Approximate values from a learned model for known or invented materials.

Within ML-r2SCAN with HSE06 band edges, Li on Ca's site in Ba2CaWO6 [I4/m] (remark: further charges may be stable) is found to have a (-/0) defect level above the top of the valence band of 0.96 eV.
Within ML-r2SCAN, Ag5Al2O4 [P-3m1] is found to have an estimated energy gap of 0.00 eV.